Values estimated by a neural network for real and hypothetical materials (not simulated directly)

TlFe2N3 (P-3m1) was studied in ML-r2SCAN, where its bulk modulus equals 136 GPa. Within ML-r2SCAN, Zr3Sc3Al3Co2Cu5Pd (P-62m) is found to have a bulk modulus of 122 GPa. Within ML-r2SCAN, intermetallic Zr2Al6ZnCr (P4/mmm) is found to have a bulk modulus of 105 GPa. yttrium titanium silicide (Y2Ti3Si4) (P21/c) was studied in ML-r2SCAN, where its bulk modulus equals 118 GPa. Within ML-PBEsol, magnesium gallium nitride (Mg4GaN4) (I4/mmm) is found to have a bulk modulus of 128 GPa. Ag2Au3Al2 (R-3m) was studied in ML-r2SCAN, where its bulk modulus equals 122 GPa. Within ML-r2SCAN, Zr2Ag3Al2 (Cmmm) is found to have a bulk modulus of 109 GPa. FeTi47Si23B (P1) was studied in ML-r2SCAN, where its bulk modulus equals 145 GPa. Within ML-r2SCAN, Pa3C2As (P2/m) is found to have a bulk modulus of 149 GPa. Within ML-r²SCAN+U, lanthanum plutonium oxide (La3PuO7) (Cmcm) is found to have a bulk modulus of 124 GPa. Within ML-r²SCAN+rVV10, Zr3CS (Cmcm) is found to have a bulk modulus of 161 GPa. Au2SbSe3 (Cm) was studied in ML-r²SCAN+rVV10, where its bulk modulus equals 33.0 GPa. Ta4C3 (C2/m) was studied in ML-r2SCAN, where its bulk modulus equals 283 GPa. SnAs2N4 (P1) was studied in ML-r²SCAN+rVV10, where its bulk modulus equals 43.9 GPa. La2NiIrB2N2 (P-4m2) was studied in ML-r2SCAN, where its bulk modulus equals 181 GPa. Within ML-r2SCAN, CsCuSiS3 (C2/m) is found to have a bulk modulus of 14.1 GPa.